| Compound | Symmetry | Case | Theory | Remark | Result |
|---|---|---|---|---|---|
| Sn2Zn(0001) | P6_222, No. 180 | - | ML-DFT (r2SCAN) | - | workfunction 4.2 eV |
| Sr solute in Ag at 600 K | - | - | ML-DFT (r2SCAN) | - | grain boundary segregation free energy -0.9 eV |
| interface of In0.6875Al0.3125As0.875P0.125 with AlGaAs (Al fraction 0.75) on GaAs(110) | - | - | ML-HSE06+SOC | this method failed a lab check | conduction band lineup (Al0.75Ga0.25As measured from In0.6875Al0.3125As0.875P0.125) 0.4 eV |
| TaRb3Te4 | I-43m, No. 217 | - | ML-hybrid DFT (HSE06) | - | predicted bandgap energy 2.0 eV |
| Fe2RaPo2O8 | P-3, No. 147 | - | ML-DFT (r2SCAN) | - | conduction-band effective mass 5 m0 |
| RhCuLa3C6 | C2/c, No. 15 | - | ML-PBEsol+U | without LO-TO splitting | highest optical phonon frequency at Γ 1585 cm⁻¹ |
| Ag2PdPBa4 | I-4, No. 82 | - | ML-hybrid DFT (HSE06) | - | predicted bandgap energy 0.0 eV |
| amorphous SiO2/HfO2 with a mixed-oxide dipole layer (75% Gd, 25% Ca) | - | - | ML-DFT (r2SCAN) | a learned potential made the glass; this method failed a lab check; the HfO2 is largely crystalline | V_t shift -0.59 V |
| ordered HfGe0.5Si0.5O4 | I-4, No. 82 | H in an interstitial position | an ML model of the study of a defect (r2SCAN, against HSE06's band edges) | further charges may be stable | defect formation energy at mid-gap under the most favorable growth conditions 1.5 eV |
| chromia | R-3, No. 148 | O monovacancy, at the allowed chemical potentials that minimize its formation energy | ML-r2SCAN+rVV10 with HSE06 band edges | further charges may be stable | midgap formation energy 2.0 eV |
| cubic BAs(110)/hexagonal ZnO(10-10) heterojunction | - | - | ML-r2SCAN+rVV10 with HSE06 band edges | - | valence band lineup (BAs measured from ZnO) 2.3 eV |
| Lu3Fe4Si4Rh5(041) | Pbam, No. 55 | - | ML-DFT (r2SCAN) | - | γ_surf 1.9 J/m^2 |
| Mg3PdY4 | Pmm2, No. 25 | - | ML-hybrid DFT (HSE06) | - | predicted bandgap energy 0.0 eV |
| PbPd5As(103) | P4/mmm, No. 123 | - | ML-DFT (r2SCAN) | - | γ_surf 1.1 J/m^2 |
| Sb4Te3Se3 homobilayer | - | - | ML-r2SCAN+rVV10 | this method failed a lab check | separation energy per unit area 0.31 J/m^2 |
| MnGe2B2O6 | R-3, No. 148 | - | ML-hybrid DFT (HSE06) | without LO-TO splitting | highest optical phonon frequency at Γ 1336 cm⁻¹ |